Estimated by a model fitted to DFT

| formula | theory | remark | result |
|---|---|---|---|
| Gd₂Sn₂O₇(110)/ferroelectric orthorhombic HfO₂(110) interface | ML-r2SCAN+rVV10 | - | ideal work of separation (W_sep) 2 J/m^2 |
| TaN(11-20) [P-62m]/NbSb₂(20-1) interface | ML-r2SCAN+rVV10 | - | ideal work of separation (W_sep) 0.9 J/m^2 |
| Pmc21 InGaN2(110) [wurtzite (10-10)] on I41/a SrMoO4(112) | ML-r2SCAN+rVV10 | - | ideal work of separation (W_sep) 0.8 J/m^2 |
| P-3m1 Mg3Nb6O11(0001) on Fm-3m HfO2(111) | ML-r2SCAN+rVV10 | - | ideal work of separation (W_sep) 1.4 J/m^2 |
| Ga(010) bonded to CaO(001) (rock salt structure) | ML-r2SCAN+rVV10 | this method failed a lab check: a work of adhesion's change between two substrates | separation work 0.7 J/m^2 |
| PtSe₂(0001)/K₂PtCl₆(110) interface | ML-r2SCAN+rVV10 | this method failed a lab check: work of separation | ideal work of separation (W_sep) 0.2 J/m^2 |
| NdS(100)/CrB₄(101) interface | ML-r2SCAN+rVV10 | - | ideal work of separation (W_sep) 2 J/m^2 |
| AlB2-type YSi₂(10-10)/Pr₂O₂S(01-11) interface | ML-r2SCAN+rVV10 | this method failed a lab check: work of separation | ideal work of separation (W_sep) 0.8 J/m^2 |
| Cr₃C(001)/CoSi₂(110) interface | ML-r2SCAN+rVV10 | - | ideal work of separation (W_sep) 4.9 J/m^2 |
| tetragonal ZrO₂(001)/KH(100) interface | ML-r2SCAN+rVV10 | - | ideal work of separation (W_sep) 0.3 J/m^2 |
| P63mc CdS(10-10) on Pnma SrGd2O4(100) | ML-r2SCAN+rVV10 | - | ideal work of separation (W_sep) 0.6 J/m^2 |
| Ti₂O(10-10)/Ni₃P(101) interface | ML-r2SCAN+rVV10 | - | ideal work of separation (W_sep) 4.8 J/m^2 |
| Fddd TiSi2(001) on Fm-3m RbH(110) | ML-r2SCAN+rVV10 | this method failed a lab check: work of separation | ideal work of separation (W_sep) 1 J/m^2 |
| Fm-3m NaI(110) on Fmmm Cs2P3(111) | ML-r2SCAN+rVV10 | - | ideal work of separation (W_sep) 0.3 J/m^2 |
| TaN(10-10) [P-62m]/AlSb(111)B interface | ML-r2SCAN+rVV10 | this method failed a lab check: work of separation | ideal work of separation (W_sep) 2.2 J/m^2 |
| La(001) bonded to NiGe(111) (MnP structure) | ML-r2SCAN+rVV10 | this method has passed no lab check, and failed one on pairs that react | separation work 2.7 J/m^2 |
| I-42d AgAlS2(101) on F-43m AlP(110) | ML-r2SCAN+rVV10 | - | ideal work of separation (W_sep) 0.9 J/m^2 |
| VB(111)/BaGeF₆(11-20) interface | ML-r2SCAN+rVV10 | this method failed a lab check: work of separation | ideal work of separation (W_sep) 0.6 J/m^2 |
| Ba₃SnO(111)/Al(100) interface | ML-r2SCAN+rVV10 | - | ideal work of separation (W_sep) 1.4 J/m^2 |
| hexagonal CdSe(0001)A/Se(10-10) interface | ML-r2SCAN+rVV10 | - | ideal work of separation (W_sep) 0.3 J/m^2 |
| LuRh₂(100)/ZnCr₂O₄(100) interface | ML-r2SCAN+rVV10 | this method failed a lab check: work of separation | ideal work of separation (W_sep) 3.3 J/m^2 |
| P63/mmc NiAs(10-10) on Pmmn TaNi3(100) | ML-r2SCAN+rVV10 | - | ideal work of separation (W_sep) 3.2 J/m^2 |
| ferroelectric orthorhombic HfO₂(100)/CaTe(100) interface | ML-r2SCAN+rVV10 | - | ideal work of separation (W_sep) 0.6 J/m^2 |
| NiSb₂(101)/ZnIn₂Te₄(100) interface | ML-r2SCAN+rVV10 | this method failed a lab check: work of separation | ideal work of separation (W_sep) 0.6 J/m^2 |